A fitted model's guesses (not simulated directly):

F on O's site in WO3 [Pbcn] was studied in ML-HSE06 (remark: further charges may be stable), where its transition level above valence band (+1/0) equals 2.87 eV.
Within ML-r2SCAN, Ru2WAl [Fm-3m] is found to have a shear modulus of 116 GPa.
Within ML-r2SCAN, Na<sub>3</sub>Sc<sub>2</sub>Pt<sub>2</sub>S<sub>7</sub> [P-1] is found to have a hole mass of 2.43 m_e.
Within ML-r²SCAN with HSE06's shift, glassy W<sub>24.9</sub>Al<sub>7</sub>O<sub>34.1</sub>N<sub>34.1</sub> (remark: a learned potential made the glass; this method failed a lab check) is found to have an estimated Tauc gap of 3.04 eV.
Sr2Cu20Sb5Pt3 [F-43m] was studied in ML-r2SCAN, where its energy of formation equals -0.15 eV per atom.
Within ML-r²SCAN+rVV10 with HSE06 band edges, cubic Co<sub>2</sub>MnSi(110) on SnSe(010) (Cmcm) (remark: this method failed a lab check) is found to have an electron barrier of 0.01 eV.
ML arsenene/Ru(11-20) was studied in ML-r²SCAN+rVV10 with HSE06 band edges (remark: this method failed a lab check), where its electron barrier equals 1.05 eV.
Within ML-PBEsol+U, CaMg3O4 [Ama2] is found to have a static permittivity of 12.0.